Neural-network predictions for possibly hypothetical materials (not simulated directly)

When amorphous titanium silicon boron oxynitride (Ti0.49Si0.43B0.08O1.377N0.388) is calculated with ML-r2SCAN+rVV10 (remark: a learned potential made the glass), the energy of formation from the elements is -2.63 eV/atom.
We ran ML-r2SCAN meta-GGA on the amorphous ZrO2/Zr3In interface (remark: a learned potential made the glass) and found that its W_sep (unrelaxed) is 3.43 J m-2.
When Fm-3m Ag(100) on Pm-3m HoRh(100), fit 3 is calculated with ML-r2SCAN+rVV10 (remark: this method failed a lab check), the interface separation energy is 2.85 J m-2.
We ran ML-r2SCAN meta-GGA on Zn and V on each other's sites in VZn10 (Fd-3m) (charge: 0) and found that its total energy change on exchanging the positions of two nearby atoms is 1.65 eV.
We ran ML-r2SCAN meta-GGA on Ag3Pt6Sc (P21/m) and found that its E_f is -0.40 eV/atom.
When FeLi2O8Se2 (P21/c) (at 300 K) is calculated with ML-r2SCAN+U, the isotopically pure κph is 2.22 W/m·K.
When BaLaNiZn (Amm2) is calculated with ML-r2SCAN meta-GGA, the bulk modulus is 29.2 GPa.
When CrMoNa2O4 (P2/m) is calculated with ML-r2SCAN+U and HSE06, the static dielectric constant is 9.4.
When TlCr2InSi3O14 (P21/c) is calculated with ML-r2SCAN and HSE06, the optical dielectric constant is 3.12.
When a Pt(111) contact on SrCuAs(0001) is calculated with ML-r2SCAN+rVV10 with HSE06 band edges (remark: this method failed a lab check), the n-SBH is 0.82 eV.
We ran ML-r2SCAN meta-GGA on IrPd5(111) (Cmmm) and found that its work function is 4.89 eV.
When the (201) surface of NiPtZn3 (C2/c) is calculated with ML-r2SCAN meta-GGA, the work function is 4.61 eV.